A fitted model's guesses

According to ML-r2SCAN+rVV10, KInBr4 (potassium tetrabromoindate) in P2_12_12_1, No. 19 has a highest phonon frequency of 245 cm-1.
According to ML-r2SCAN, Rh2VMn2Zr3 in P4_2/mmc, No. 131 has a plasmonic quality −ε1/ε2 at 633 nm of 0.09.
According to ML-r2SCAN, RhPu in Cmcm, No. 63 has a width of hyperbolic range of 0.000 eV.
According to ML-r2SCAN+rVV10 with HSE06 band edges, MgSiAs2(101)/PbF4(001) has a conduction offset (film less substrate) of 1.23 eV.
At the ML-r2SCAN + SOC level, TiOF2 in C2221 shows a r2SCAN gap with the coupling of 3.63 eV.
According to ML-r2SCAN, InCoLa2N in P4/mmm, No. 123 has an interband ε2 (3 eV) of 8.7.
According to ML-HSE06, VAgP2S6 in I422, No. 97 has a predicted least direct gap of 1.82 eV.
At the ML-r2SCAN+rVV10 level, C14H22N2Sn in Cmcm shows a hole mass (along c) of 1.93 m_e.
At the ML-r2SCAN + SOC level, Pu2SrRb3O9 in Cm, No. 8 shows a valence spin splitting coefficient α of 0.1052 eV Å.
According to ML-r2SCAN+rVV10 shifted to the HSE06 gap, InLiI2 in Pnma, No. 62 has a birefringence at long wavelengths of 0.091.
At the ML-r2SCAN+rVV10 shifted to the HSE06 gap level, F (fluorine) in Cmce, No. 64 shows an onset of direct absorption at 1 per μm of 6.59 eV.
According to ML-r2SCAN, Ni2Hf7Ge2 in Imm2, No. 44 has an absorption of a small sphere in water (700 to 1350 nm) of 5.53 μm²/μm³.
According to ML-r2SCAN+rVV10, Bi2AlNd in Imm2, No. 44 has a cohesive energy with spin-orbit coupling of 3.55 eV/atom.
At the ML-r2SCAN+rVV10 level, BiScYSe in R3m, No. 160 shows a transverse sound speed of 2.42 km/s.
According to ML-r2SCAN+rVV10, YbNa2KCl6 in R3, No. 146 has a hole mass (in the ab plane) of 16.5 m_e.
At the ML-r2SCAN+U level, Co2Ti3W(TaO4)6 in R3 shows a predicted band gap with spin-orbit coupling of 0.93 eV.
At the ML-r2SCAN level, Sr2Sc6AgAu7 in R3m shows a permittivity at 633 nm (ε1) of -4.3.
According to ML-r2SCAN, Ba3CaNb2Si2Sb6Ir6 in R3m, No. 160 has an interband ε2 (1 eV) of 9.9.
According to ML-r2SCAN, the (100) surface of Ba2WO5 in C2/c (from the bulk band edges) has an electron affinity of 1.16 eV.
According to ML-HSE06, GaO3H3 in P2_12_12_1, No. 19 has an electronic polarisability of 4.73 Å³ per formula unit.
According to ML-r2SCAN + SOC, Ga3Si3Ir2S6 in R-3 has a conduction spin splitting coefficient α of 0.0000 eV Å.
At the ML-r2SCAN level, Pd2NiCu4CrScMg in P4/mmm, No. 123 shows a permittivity at 633 nm (ε1) of -5.1.
According to ML-DD-r2SCANH with spin-orbit coupling, Ir9In7S24 in C2/m, No. 12 has an excess of the least direct gap over the band gap by DD-r2SCANH of 0.053 eV.
At the ML-r2SCAN+rVV10 with HSE06 band edges level, Zn3P2(100)/Ag2O(100) shows a conduction offset (film less substrate) of 1.02 eV.